Predictions of a model fitted to DFT for possibly hypothetical materials (not first-principles results)

| compound | space group | case | functional | E<sub>f</sub> (close antisite pair) [eV] |
|---|---|---|---|---|
| MgSc<sub>3</sub>P<sub>5</sub> | P6<sub>3</sub>/mcm | one phosphorus and one magnesium atom with their lattice sites swapped, charge: 0 | ML-r2SCAN+rVV10 | 2.17 |
| Cu<sub>4</sub>ZrSi<sub>3</sub> | P4/mmm | one silicon and one copper atom with their lattice sites swapped, charge: 0 | ML-r²SCAN | 0.95 |
| Y2S3 | P63/m | Y and S on each other's sites, charge: 0 | ML-r2SCAN+rVV10 | 7.76 |
| Dy$_2$FeAg$_2$Mo$_3$O$_{16}$ | P-42$_1$m, tetragonal | paired Dy-on-Mo and Mo-on-Dy antisites, charge: 0 | ML-r²SCAN | 3.18 |
| CoGa7Si8O28 | P1 | Co and Ga on each other's sites, charge: 0 | ML-r²SCAN | 0.50 |
| IrV<sub>3</sub>Nb<sub>2</sub> | P6<sub>3</sub>/mmc | one iridium and one vanadium atom with their lattice sites swapped, charge: 0 | ML-r²SCAN | 0.71 |
| Al<sub>2</sub>Fe<sub>2</sub>V<sub>3</sub> | R-3m | one vanadium and one aluminum atom with their lattice sites swapped, charge: 0 | ML-r²SCAN | 0.65 |
| Ga<sub>2</sub>Zr<sub>4</sub>S | C2/m | one zirconium and one sulfur atom with their lattice sites swapped, charge: 0 | ML-r2SCAN+rVV10 | 3.96 |
| SrAu4Al8Si | I4/mmm | Au and Si on each other's sites, charge: 0 | ML-r²SCAN | 0.32 |
| Zr2TeN2 | P1 | N and Te on each other's sites, charge: 0 | ML-r²SCAN | 4.35 |
| Zr<sub>5</sub>La<sub>2</sub>Ge<sub>9</sub> | P4/nmm | one germanium and one lanthanum atom with their lattice sites swapped, charge: 0 | ML-r²SCAN | 3.04 |
| MnRhTe<sub>4</sub> | Cmcm | one rhodium and one manganese atom with their lattice sites swapped, charge: 0 | ML-r²SCAN | 0.42 |